ML-r2SCAN meta-GGA gives CrMn<sub>2</sub>O<sub>7</sub>(50-1) (space group C2/c) a surface energy of 0.83 J/m2.